{"formula": "In0.375Ga0.625As/In0.5Al0.125Ga0.375As on GaSb(001)", "xc": "ML-HSE06+SOC", "remark": "this method failed a lab check", "CBO (In0.5Al0.125Ga0.375As relative to In0.375Ga0.625As) [eV]": 0.14}
{"formula": "C8H4N2S2", "sg": "P2_1/c, monoclinic", "case": "(011) face", "xc": "ML-r2SCAN meta-GGA", "γ_surf [J/m2]": 0.06}
{"formula": "Cd24Cu4PdV3O32", "sg": "I4/mmm, tetragonal", "xc": "ML-r2SCAN+U", "estimated VBM–CBM gap [eV]": 0.00}
{"formula": "Pt(110)/monolayer SnO junction", "xc": "ML-r2SCAN+rVV10", "work of adhesion W_adh for rigid separation [J/m2]": 2.98}